largely disordered Mg3Ba on amorphous ZrO2; ML-r2SCAN (remark: a learned potential made the glass; this method failed a lab check); EWF 3.46 eV
W–Ni–Zr glass (62 at.% W, 25 at.% Ni and 13 at.% Zr); ML-r2SCAN (remark: a learned potential made the glass; the modulus is about 15% above a fully relaxed glass's); modulus of elasticity 169 GPa
MgRh deposited on Ge(001); ML-r2SCAN; specific interface energy γi -0.06 J/m^2
La3In deposited on ZnO(10-10); ML-r2SCAN; specific interface energy γi -5.71 J/m^2
NaLuS2(0001)/MgS(100) junction; ML-r2SCAN+rVV10 (remark: this method failed a lab check); interfacial work of separation 0.29 J/m^2
Ta3Mo (space group Pm-3n, No. 223); ML-r2SCAN; predicted E_gap 0.00 eV
TaC(100)/Cu(110) junction, lattice match 4; ML-r2SCAN+rVV10 (remark: this method failed a lab check); interfacial work of separation 2.33 J/m^2
ordered Ga0.75Al0.25As (space group P-43m, No. 215), diffusion of interstitial Al, ion charge: 3, path: the easiest; ML-HSE06 on a learned potential's paths; migration energy barrier 1.03 eV